# Learned estimates of DFT results

K7Ba2CdAsP4 (Pmc21) by ML-r2SCAN+rVV10 -> ΔE_f -0.66 eV/atom
Sc16Te3As3C2Se3S3 (I-4m2, #119) by ML-DFT (r2SCAN) -> plasma frequency 2.43 eV
Si–Nb–Ti–O glass (17 at.% Si, 11.3 at.% Nb, 3.1 at.% Ti and 68.6 at.% O) by an ML model of a learned potential -> density (d) 3.13 g/cm^3
a-Sr2P2O7 in contact with GaAs by ML-r2SCAN with hybrid band edges (remark: a learned potential made the glass; this method failed a lab check) -> conduction-edge offset (insulator minus the semiconductor) 3.02 eV
Ta3N4 (P4/mmm), neutral N vacancy, N-rich by ML-DFT (r2SCAN) -> defect formation energy 2.36 eV
amorphous Ge37As15S48 by ML-r2SCAN+rVV10 (remark: a learned potential made the glass) -> elastic modulus (E) 29.1 GPa
AcY2SnSb2Au2 (P4/mmm, #123) by ML-r2SCAN+rVV10 -> plasma frequency 3.78 eV
SiAsTeS glass (atomic ratio Si:As:Te:S = 17:54:19:10) by ML-r2SCAN+D3 (remark: a learned potential made the glass) -> predicted electronic band gap ignoring tail states 1.36 eV
Ag3V(12-2) slab (P21/m, #11) by ML-DFT (r2SCAN) -> workfunction 4.25 eV
GaNiCa (Pnma, #62) by ML-DFT (r2SCAN) -> plasma frequency 3.83 eV
a-Al2O3 covered by W3Lu by ML-DFT (r2SCAN) (remark: a learned potential made the glass) -> unrelaxed work of separation 3.08 J m⁻²
PaS2I (Pmmn, #59) by ML-r2SCAN+rVV10 -> m_h* 0.80 m0
Cu2SnTe3 (121) [Imm2]/ZnGeN2 (010) [Pna21] Schottky contact by ML-r2SCAN+rVV10 with HSE06 band edges (remark: this method failed a lab check) -> E_c − E_F at the interface 1.23 eV
In0.75Ga0.25As0.5P0.5/Al0.125Ga0.875As0.3125Sb0.6875 on GaSb(001) by ML-HSE06 + spin-orbit coupling (remark: this method failed a lab check) -> band offset CBM(second layer) − CBM(first layer) 0.41 eV
Mn3O4 (P-4n2), (001) surface by ML-RPBE -> E_ads of CO (RPBE) -0.28 eV
V5SbS15 (P4/n, #85) by ML-r2SCAN+rVV10 -> shear modulus 21.4 GPa
PtTe2/single-layer SnS2 by ML-r2SCAN+rVV10 -> unrelaxed work of separation W_sep 0.26 J m⁻²
Pt4Li15 (I-43d, #220) by ML-DFT (r2SCAN) -> intrinsic resistivity at 300 K 41.2 μΩ·cm
ZnSiN2 (010) [Pna21] with a ZrO2 (001) [P42/nmc] overlayer by ML-r2SCAN+rVV10 with HSE06 band edges -> band offset VBM(film) − VBM(substrate) -1.45 eV
Al2SrTe4 (P4/nbm, #125), carriers: holes by ML-HSE06 with spin-orbit coupling where it matters, averaged at 300 K, over all directions -> direction-averaged hole mass from HSE06 0.59 m0
GeSbS glass (atomic ratio Ge:Sb:S = 9:26:65) by ML-r2SCAN+rVV10 (remark: a learned potential made the glass) -> E_form -0.20 eV/atom
interface of InAs with In0.25Al0.75As0.5Sb0.5 grown on GaSb(001) by ML-HSE06 + spin-orbit coupling (remark: this method failed a lab check) -> band offset CBM(second layer) − CBM(first layer) 1.19 eV
In0.5625Al0.125Ga0.3125P/Zn0.25Mg0.75Se on AlAs0.25P0.75(001) by ML-HSE06 + spin-orbit coupling (remark: this method failed a lab check) -> band offset VBM(first layer) − VBM(second layer) 0.98 eV
(Lu,Eu)O_x-inserted amorphous SiO2/HfO2 (inserted cations: 75% Lu, 25% Eu) by ML-DFT (r2SCAN) (remark: a learned potential made the glass; this method failed a lab check; the HfO2 is largely crystalline) -> V_t shift -0.302 V